Estimates, from a fitted model

compound | ML-estimated Youngs modulus [gigapascals]
Ti0.79Sn0.21C: 224
Ti0.9W0.1C: 480
GaInS: 57
NaTaN2 [R-3m]: 246
La0.05Ti0.95O0.98: 251
Dy5Tm5Fe4Si6Ni12: 157
Dy2ZnO4: 155
Fe3Rh: 169
Ba0.92Ni4Sn1.8Sb10.2: 107
PrRuSbO: 123
Co0.77Pd0.23: 203
TlPt2O: 84
Ce2SeO2: 123
Ti6CoSiC4: 322
NbSiAlO6: 237
YAlC: 179